Learned estimates of DFT results for materials that may not exist (not simulated directly):

[ML-r2SCAN+rVV10] Ag2Ga3Zn4TeSe8 (space group P1): mean electron mass = 0.146 electron masses
[ML-r2SCAN+rVV10] SnMg6Sr4Sb4As4 (space group Cmcm): mean electron mass = 0.36 electron masses
[ML-r2SCAN+rVV10] Ba2Si2SnSe6S (space group Pmma): mean electron mass = 0.77 electron masses
[ML-r2SCAN] BiGaGeO5 (space group Pbam): mean electron mass = 0.55 electron masses
[ML-r2SCAN+U] Na2U(PO4)2 (space group P-3): mean electron mass = 17.7 electron masses
[ML-r2SCAN+rVV10] Cu4UNpFr4Te4O4 (space group C2/m): mean electron mass = 2.60 electron masses
[ML-r2SCAN] Zn2RaTeO6 (space group R-3): mean electron mass = 0.37 electron masses
[ML-r2SCAN] ZnAs4SO10 (space group Pm-3n): mean electron mass = 0.55 electron masses
[ML-r2SCAN+rVV10] C12H9ClN2O4 (space group P-1): mean electron mass = 7.4 electron masses
[ML-r2SCAN+U] UTlCs2Br6 (space group C2/m): mean electron mass = 0.83 electron masses
[ML-r2SCAN] Hg4B3S4NO20 (space group Pbcn): mean electron mass = 0.76 electron masses
[ML-r2SCAN] Tc4YDy3S14 (space group P-1): mean electron mass = 2.01 electron masses
[ML-r2SCAN+rVV10] C17H18Cl2N2O (space group C2/c): mean electron mass = 6.4 electron masses
[ML-r2SCAN+rVV10] CdCuSbSe3 (space group Cc): mean electron mass = 0.40 electron masses
[ML-r2SCAN+rVV10] C2O2N2Br2 (space group P212121): mean electron mass = 7.6 electron masses
[ML-r2SCAN+U] TiMnSr2O5 (space group Ima2): mean electron mass = 1.02 electron masses
[ML-r2SCAN+rVV10] PbZr2K4S9 (space group R32): mean electron mass = 1.27 electron masses
[ML-r2SCAN+rVV10] Cr6ScMg4LaS16 (space group R-3m): mean electron mass = 1.22 electron masses
[ML-r2SCAN] Ta2MgSr3O9 (space group P-3m1): mean electron mass = 0.83 electron masses
[ML-r2SCAN] As3H4CNO3 (space group P-1): mean electron mass = 1.39 electron masses
[ML-r2SCAN+U] Cr2Ge2O7 (space group C2/m): mean electron mass = 2.06 electron masses
[ML-r2SCAN+U] LiCdOsF8 (space group I-4): mean electron mass = 20.4 electron masses
[ML-r2SCAN+rVV10] Na3AsSe4 (space group Pnma): mean electron mass = 0.67 electron masses
[ML-r2SCAN] Li2AgCuS2 (space group Ibam): mean electron mass = 0.40 electron masses